# Values estimated by a neural network for known or invented materials

1. HgInGaTe4 [#82]: ML-r2SCAN+rVV10 shifted to the HSE06 gap ordinary index no at 589 nm (E ⊥ c) 3.82